{"compound": "cubic ZrCoCuIn", "space_group": "F-43m, No. 216", "method": "ML-r²SCAN", "ΔE_f with SOC [eV/atom]": -0.3}